PbTiO3–KTa0.75Nb0.25O3 heterointerface, strained to Na0.5Ag0.5NbO3 (001) | an ML model of a dielectric-dependent hybrid with spin–orbit coupling (remark: this method failed a lab check) | ΔEv (first layer relative to the second layer): 1.29 eV
BiAlO3–Na0.5Ag0.5SbO3 heterointerface, strained to Sr0.5Pb0.5Ti0.75Ge0.25O3 (001) | an ML model of a dielectric-dependent hybrid with spin–orbit coupling (remark: this method failed a lab check) | ΔEv (first layer relative to the second layer): -0.04 eV